Surrogate-model predictions

## I4/mmm NbPd3(001) on Fm-3m CaF2(110)
surrogate r²SCAN+rVV10 results
remark: this method failed a lab check: work of separation
separation work: 1 J m⁻²

## P-62m Pt2Ge(10-10) on P6/mmm YbSi2(11-20)
surrogate r²SCAN+rVV10 results
separation work: 3.2 J m⁻²